Machine-learning estimates, not calculations

1. 3C-carborundum, Va_Si-mediated Mo_Si diffusion, charge state +2: ML-predicted DFT (r2SCAN) migration barrier 5.78 eV